monoclinic K2Na2Eu4Ta2O13 (space group C2/c) | ML-r2SCAN | hole mass: 15.9 m_e